Please note that all values here are machine-learned estimates of the indicated method's results, not actual calculations or measurements. Some random noise has been added.

Going by estimated r²SCAN+rVV10, the interfacial work of separation for the CuZn (110)-on-ZrN (001) interface carrying Cl impurities at 4.2e14 cm⁻² (remark: this method has passed no lab check, and failed one on pairs that react) should be about 0.7 J m-2.
The relaxed film-substrate work of separation obtained with estimated r²SCAN for an overlayer of Sc (0001) on Si<sub>2</sub>N<sub>2</sub>O (110) with an amount of F equivalent to 1.40 ML at the buried interface (remark: not checked against measurements) is about 1.43 J m-2.
In estimated r²SCAN, the work of separation (relaxed, with the impurity staying on whichever surface gives the lower energy) associated with an overlayer of Pd (001) on β-silicon nitride-structured Si<sub>3</sub>N<sub>4</sub> (0001) with C at a dose of 2.7e14 cm^-2 at the buried interface (remark: not checked against measurements) is about 1.5 J m-2.
Estimated r²SCAN+rVV10 | W (110) bonded to Ti-ended Ti<sub>5</sub>Si<sub>3</sub> (0001) with H at an areal density of 6.3 nm^-2 in between (remark: this method has passed no lab check, and failed one on pairs that react) | interfacial work of separation (both surfaces relaxed, impurity retained by the one that binds it more strongly) | 3.2 J m-2
This section concerns the Rh (111)/LaAlO<sub>3</sub> (10-10) interface with 1.1e15 atoms/cm² of Mg (remark: this method failed a lab check: a work of adhesion's change between two substrates), whose work of separation (relaxed, with the impurity staying on whichever surface gives the lower energy) in estimated r²SCAN+rVV10 is 1.4 J m-2.
The predicted work of separation for the Os (0001)/rutile-structured TiO<sub>2</sub> (100) boundary decorated with N at 8.9 atoms per nm² (remark: not checked against measurements), using estimated r²SCAN, is about 0.0 J m-2.
In estimated r²SCAN, the relaxed separation energy per unit area associated with an overlayer of CuAu (101) on tetragonal zirconia-structured HfO<sub>2</sub> (101) with 4.5 atoms/nm² of O at the buried interface (remark: not checked against measurements) is 0.8 J m-2.
Note on Cd (0001) in contact with CoSi (110) across an interface containing 11.1 atoms of C per square nanometre (remark: not checked against measurements): work of separation (relaxed, with the impurity staying on whichever surface gives the lower energy) with estimated r²SCAN is about 0.5 J m-2.
Applied to TaC (001) coated with Au (001), with a sheet density of 1.3e15 H atoms per cm² at the boundary (remark: this method has passed no lab check, and failed one on pairs that react), estimated r²SCAN+rVV10 gives the relaxed work of adhesion as 1.4 J m-2.
The estimated r²SCAN+rVV10 number for the relaxed work of separation of Rh (001)/CaF<sub>2</sub> (111) with 3.9e14 atoms/cm² of Al between film and substrate (remark: this method failed a lab check: a work of adhesion's change between two substrates) is 0.8 J m-2.
This section concerns an interface holding Ti at an areal density of 11.6 nm^-2 between Os (0001) and MoN (10-10) (remark: not checked against measurements), whose work of separation in estimated r²SCAN is 4.35 J m-2.
The table lists the estimated r²SCAN relaxed work of adhesion for a film of Fe (110) on Co-ended CoSi (111) with 4.5 atoms/nm² of C at the interface (remark: not checked against measurements) as 3.8 J m-2.
Entry for an interface holding N at an areal density of 13.5 nm^-2 between Zn (0001) and AlF<sub>3</sub> (01-12) (remark: not checked against measurements): estimated r²SCAN relaxed adhesion energy (work per area to split the interface, minimized over which surface keeps the impurity) = 0.3 J m-2.
Applied to Ag (001) in contact with SnO<sub>2</sub> (110) across an interface containing 9.3e14 N atoms per square centimetre (remark: not checked against measurements), estimated r²SCAN gives the relaxed film-substrate work of separation as about 0.08 J m-2.
Estimated r²SCAN impurity-modified work of separation for Ti-ended Ti<sub>2</sub>SnC (0001) covered first with a sheet density of 4.3e14 O atoms per cm² and then with TiAl (101) (remark: not checked against measurements): 2.8 J m-2.
Estimated r²SCAN+rVV10 predicts the work of adhesion (energy per area to part the interface into relaxed surfaces, leaving the impurity where the energy is lower) for Cr (110) bonded to VC (001) with S at 9.1 atoms per nm² in between (remark: this method has passed no lab check, and failed one on pairs that react) to be about 0.5 J m-2.
In estimated r²SCAN+rVV10, the interfacial work of separation (both surfaces relaxed, impurity retained by the one that binds it more strongly) associated with NiGe (210) coated with Ni (111), with 1.2e15 Zr atoms per square centimetre at the boundary (remark: this method has passed no lab check, and failed one on pairs that react) is 3.7 J m-2.
